ML-r²SCAN+rVV10 shifted to the HSE06 gap predicts that LaRb3Ag2Bi2 in Pm has a birefringence at 589 nm of 1.48.

ML-r2SCAN meta-GGA predicts that tetragonal La2MgNiAu in P4/nmm, tetragonal has a σ_abs/V for a small spherical nanoparticle in water at λ = 700–1350 nm of 5.54 μm²/μm³.